## junction between InAs and CdS₁₋ₓSeₓ (x = 0.3125), pseudomorphic on InP(110)
ML-HSE06 + spin-orbit coupling results
remark: this method failed a lab check
hole barrier from the first layer into the second: 1.31 eV

## NiIrSb6 [C2/m], neutral Ir vacancy, Ir-rich
ML-r2SCAN results
formation energy: 2.58 eV